Within ML-r2SCAN+rVV10, a (110)-oriented ordered Sn0.5Ge0.5Te surface (Pmc21) (from the bulk band edges) is found to have an E_vac − E_CBM of 4.15 eV.
Within ML-r2SCAN+rVV10, a (1110)-oriented Cd1 Mg2 Se5 Zn2 surface (I-4m2) (from the bulk band edges) is found to have an E_vac − E_CBM of 4.05 eV.